Machine-learning estimates, not calculations

{"compound": "monoclinic zirconium oxide", "system": "Mo_Zr-W_Zr pair", "method": "ML-predicted hybrid DFT (HSE06)", "pair binding energy for Mo_Zr⁺¹ + W_Zr⁺² ⇌ (Mo_Zr-W_Zr)⁺³ (positive means attraction) [eV]": -0.16}
{"compound": "bixbyite indium sesquioxide", "space_group": "Ia-3", "system": "C_In-Hf_In pair", "method": "ML-predicted hybrid DFT (HSE06)", "pair binding energy for C_In⁺² + Hf_In⁺¹ ⇌ (C_In-Hf_In)⁺³ (positive means attraction) [eV]": -0.13}
{"compound": "diamond-cubic Ge", "space_group": "Fd-3m", "system": "Bi on Ge's site next to a vacancy of Ge", "method": "estimated hybrid DFT (HSE06)", "pair binding energy for Fermi energy at the valence band edge (positive means attraction) [eV]": 1.16}
{"compound": "monoclinic HfO2", "space_group": "P21/c", "system": "Ca on Hf's site next to Cu on Hf's site", "method": "ML-predicted hybrid DFT (HSE06)", "remark": "shallow levels aren't counted", "charge-state transition level (-1/0) referenced to the VBM [eV]": 0.83}
{"compound": "wurtzite AlN", "space_group": "P63mc", "system": "Sb on Al's site next to Si on Al's site", "method": "ML-predicted hybrid DFT (HSE06)", "pair binding energy for Sb_Al⁻² + Si_Al⁺¹ + e⁻ ⇌ (Sb_Al-Si_Al)⁻² (positive means attraction) [eV]": 1.43}
{"compound": "4H-silicon carbide", "system": "Fe_Si-K_C pair", "method": "ML-predicted hybrid DFT (HSE06)", "remark": "shallow levels aren't counted", "charge-state transition level (0/+1) referenced to the VBM [eV]": 1.31}
{"compound": "wurtzite gallium(III) nitride", "system": "Lu_Ga-Zn_Ga pair", "method": "ML-estimated hybrid DFT (HSE06)", "pair binding energy for Fermi energy at the valence band edge (positive means attraction) [eV]": 0.11}
{"compound": "HfZrO4", "space_group": "Pc", "system": "Lu on Hf's site next to Na on Hf's site, an ordered alloy", "method": "estimated hybrid DFT (HSE06)", "pair binding energy for Lu_Hf⁻¹ + Na_Hf⁻³ ⇌ (Lu_Hf-Na_Hf)⁻⁴ (positive means attraction) [eV]": -0.43}
{"compound": "wurtzite zinc(II) oxide", "system": "B hopping between interstitial positions, 1- charge state", "method": "surrogate DFT (r2SCAN)", "migration barrier [eV]": 1.38}
{"compound": "alpha-aluminium oxide", "system": "Co_i-N_i pair", "method": "estimated hybrid DFT (HSE06)", "pair binding energy for Co_i⁺² + N_i⁰ ⇌ (Co_i-N_i)⁺² (positive means attraction) [eV]": 0.91}
{"compound": "cubic Sc2O3", "space_group": "Ia-3", "system": "Se on O's site next to a vacancy of O", "method": "surrogate hybrid DFT (HSE06)", "remark": "shallow levels aren't counted", "charge-state transition level (+4/+6) under the CBM [eV]": 5.67}
{"compound": "α-quartz silicon dioxide", "system": "As_O-Li_i pair", "method": "ML-predicted hybrid DFT (HSE06)", "pair binding energy for Fermi energy at mid-gap (positive means attraction) [eV]": 1.52}
{"compound": "GeO2", "space_group": "P3121", "system": "C migration by the vacancy mechanism, α-quartz, on O's site, paired with a vacancy of O, charge 0", "method": "ML-hybrid DFT (HSE06)", "migration barrier [eV]": 3.16}
{"compound": "anatase titania", "system": "Pd hopping between interstitial positions, 4+ charge state", "method": "ML-estimated hybrid DFT (HSE06)", "migration barrier [eV]": 1.53}
{"compound": "BN", "space_group": "F-43m", "system": "C on B's site next to Cd on B's site", "method": "ML-hybrid DFT (HSE06)", "pair binding energy for C_B⁺¹ + Cd_B⁰ ⇌ (C_B-Cd_B)⁺¹ (positive means attraction) [eV]": 0.63}
{"compound": "diamond-cubic silicon", "system": "C hopping between interstitial positions, 1- charge state", "method": "ML-estimated DFT (r2SCAN)", "migration barrier [eV]": 0.62}